ML-r²SCAN gives V5Mo4Au (P4/mmm) a spectral reflectance R(λ) at 650 nm of 62.6 %.

ML-r2SCAN+rVV10 gives As (I4/mmm) a spectral reflectance R(λ) at 650 nm of 80.1 %.